Approximate values from a learned model for real and hypothetical materials (not calculations):

Task: estimate the ML-r²SCAN+rVV10 result for a single iron impurity atom in antimony (R3̄m).
Answer: heat of solution from its element 1.74 eV

Q: What does ML-r²SCAN give for a single sulfur impurity atom in type-VIII clathrate tin?
A: The heat of solution from its element is 0.11 eV.

Task: estimate the ML-r²SCAN+rVV10 result for a single silicon impurity atom in bismuth-II.
Answer: heat of solution from its element 1.05 eV

Task: estimate the ML-r²SCAN result for a dilute Ba solute in Ta (Im-3m).
Answer: heat of solution from its element 5.01 eV

Q: What does ML-r²SCAN give for a dilute P solute in In (Fm-3m)?
A: The heat of solution from its element is 0.86 eV.

Task: estimate the ML-r²SCAN result for a single antimony impurity atom in strontium (Fm3̄m).
Answer: heat of solution from its element -2.18 eV

Q: What does ML-r²SCAN give for a single copper impurity atom in manganese (I4̄3m)?
A: The heat of solution from its element is -0.11 eV.

Q: What does ML-r²SCAN give for a single silver impurity atom in fcc copper?
A: The heat of solution from its element is 0.61 eV.

Task: estimate the ML-r²SCAN result for a single platinum impurity atom in ruthenium (P6₃/mmc).
Answer: heat of solution from its element 0.10 eV

Task: estimate the ML-r²SCAN result for a single silver impurity atom in calcium (Im3̄m).
Answer: heat of solution from its element 0.12 eV

Task: estimate the ML-r²SCAN result for a single manganese impurity atom in zirconium (P6₃/mmc).
Answer: heat of solution from its element 0.36 eV

Task: estimate the ML-r²SCAN result for a single zirconium impurity atom in cobalt (Fm3̄m).
Answer: heat of solution from its element 0.27 eV

Task: estimate the ML-r²SCAN result for a dilute Y solute in Hf (P63/mmc).
Answer: heat of solution from its element 0.64 eV

Task: estimate the ML-r²SCAN result for a single zirconium impurity atom in aluminum (P6₃/mmc).
Answer: heat of solution from its element -1.31 eV

Q: What does ML-r²SCAN give for a dilute Mn solute in Re (P63/mmc)?
A: The heat of solution from its element is 0.22 eV.

Task: estimate the ML-r²SCAN result for a single palladium impurity atom in face-centered cubic platinum.
Answer: heat of solution from its element -0.21 eV